Estimates, from a fitted model

For each compound: ML-estimated bulk modulus [GPa]; ML-estimated θ_D [K]; ML-estimated shear modulus μ [GPa]
Hg3Pt3SeS4: 66 158 19.4
Mg3Sb0.995Bi0.995Te0.009Se0.001 (P-3m1): 43 196 14.8
FeWO3: 170 401 67
B0.84C0.16N0.67: 320 1607 294
VPd: 190 398 89
CaSiTe3: 28 180 13.1
Re2B: 400 439 183
Ba0.92Ni4Sb3.11Sn8.89: 80 258 40.5
Pd0.83Pt0.17 (Fm-3m): 210 266 52
BaIr2O2: 140 257 52
LaTi4Sb12: 80 288 49.9
O5S2 (P21/c): 10 224 7.0
Nb3F7 (Cmce): 73 348 33.9
N4SiC4: 44 430 20.8
Sb6Ho2Sn4C: 56 207 28.3
CaN: 65 457 38.8
HAl2: 60 493 31.5
EuGa2Si2: 62 320 42.0
Fe2Se3: 34 214 18.4
TiNi2Mo3: 230 398 85
Mg(CN)2: 25 279 10.5
Ca2B2CoTe2O12: 110 471 50.0
CaCoSe2O6: 51 348 27.9
Bi0.1Pb0.9O: 32 170 18.0